Calculated results with some random noise added

According to approximate HSE06, a complex of the N interstitial and the S_Si substitutional defect at nearest-neighbour separation in c-Si has a binding energy (positive if they attract) (S_Si(+1) + N_i(0) → S_Si–N_i(+1)) of 1.75 eV. At the approximate HSE06 level, substitutional Si on the Ga site with Li substituting for Ga as its nearest neighbour in β-Ga2O3 shows a binding energy (Fermi level at the conduction band's bottom) of 0.83 eV. At the approximate HSE06 level, a complex of a C atom occupying a N site and a P_Si substitution in orthorhombic Si2N2O shows a binding energy for all-neutral constituents of 4.97 eV. According to approximate HSE06, a F interstitial beside a Zr_In substitution in bixbyite In2O3 (Ia-3) (remark: F_i can rearrange into a lower defect) has a E_B (neutral) of 2.04 eV.